Surrogate-model predictions

According to surrogate r2SCAN+rVV10, Mo₂N(001) grown on Ba₂CaWO₆(001) (remark: this method failed a lab check: work of separation) has a work of separation of 2.8 J/m².
According to surrogate r2SCAN+rVV10, Mo₅Si₃(100) grown on CuAl₂(101) has a work of separation of 3.8 J/m².
At the surrogate r2SCAN+rVV10 level, SnSe₂(0001) grown on AgScSe₂(10-10) shows a work of separation of 0.3 J/m².
At the surrogate r2SCAN+rVV10 level, ZnTiO₃(0001) covered by In(101) (remark: this method failed a lab check: a work of adhesion's change between two substrates) shows a work of separation of 0.7 J/m².